Estimates from a network trained on simulations for possibly hypothetical materials (not first-principles results):

According to ML-DFT-r2SCAN, CaGaF<sub>5</sub> (space group C2/c) has an electron Fröhlich coupling constant of 4.